# Estimates from a network trained on simulations for known or invented materials (not first-principles results)

ML-DFT (r2SCAN) predicts that AgBiCdO12S3 [P-1, No. 2] has an ε∞ of 3.2.
ML-r²SCANh predicts that O2RbY [P63/mmc, No. 194] has an ε∞ of 3.3.
ML-DFT (r2SCAN) gives Al2CdS4 [I-4, No. 82] an ε_elec from r2SCAN of 4.6.
ML-hybrid DFT (HSE06) predicts that AlNaO2 [R-3m, No. 166] has an ε∞ of 2.8.
ML-DFT (r2SCAN) gives CaBeGe2As4 [I-4] an ε∞ of 12.
ML-hybrid DFT (HSE06) gives LaGaWO6 [P21/m] an ε∞ of 4.2.
ML-hybrid DFT (HSE06) predicts that BaBrHO [P21/c, No. 14] has an ε∞ of 3.0.
ML-hybrid DFT (HSE06) predicts that Ba2MnS3 [Pnma, No. 62] has an ε∞ of 4.9.
ML-DFT (r2SCAN) gives ordered ZnIn2Se1.5S2.5 [P3m1, No. 156] an ε_elec from r2SCAN of 7.3.
ML-hybrid DFT (HSE06) predicts that ZnInPTe [R3m] has an ε∞ of 8.
ML-DFT (r2SCAN) predicts that RaScCdPSe2 [P21/c] has an ε_elec from r2SCAN of 7.6.
ML-hybrid DFT (HSE06) predicts that AlO6OsSr [P312, No. 149] has an ε∞ of 4.7.
ML-DFT (r2SCAN) predicts that B12H12Rb2 [Fm-3, No. 202] has an ε∞ of 2.5.
ML-DFT (r2SCAN) predicts that O12Rb2SrV4 [C2/c, No. 15] has an ε∞ of 3.0.
ML-r²SCAN and HSE06 predicts that Cd3Mn3Ta2Te6 [Imm2, No. 44] has an ε∞ of 10.
ML-DFT (r2SCAN) gives H2O4SiZn [Pc, No. 7] an ε∞ of 2.6.
ML-hybrid DFT (HSE06) predicts that B4H16NaSc [Cmcm, No. 63] has an ε∞ of 2.4.
ML-DFT (r2SCAN) predicts that CaMgO2 [Pmc21, No. 26] has an ε∞ of 3.1.
ML-r²SCAN and r²SCAN+rVV10 predicts that K6ZnSe4 [P63mc] has an ε∞ of 3.7.
ML-r²SCAN+rVV10 and HSE06 predicts that CrH2Li6O4S [C2/c, No. 15] has an ε∞ of 3.1.
ML-r²SCAN and r²SCAN+rVV10 gives Si3As [P-3m1] an ε∞ of 10.
ML-DFT (r2SCAN) gives Lu4O22Sn5Te3Ti [P-4m2, No. 115] an ε∞ of 4.9.
ML-DFT (r2SCAN) gives Ba2O4V [R3m, No. 160] an ε_elec from r2SCAN of 4.3.
ML-r²SCAN and r²SCAN+rVV10 gives MgCdGe15Te20 [P3m1] an ε∞ of 25.